- Ba2ZnSbP (Cmc21), (130) surface: ML-r2SCAN+rVV10 specific surface energy 0.6 J m-2
- Al$_6$LaCa$_2$(11$\bar{2}$0) slab (#191): ML-DFT (r2SCAN) specific surface energy 1.1 J m-2
- NpNa$_5$S$_5$(110) slab (#12): ML-DFT (r2SCAN) specific surface energy 0.3 J m-2
- CdLu(210) slab (#221): ML-DFT (r2SCAN) specific surface energy 1.3 J m-2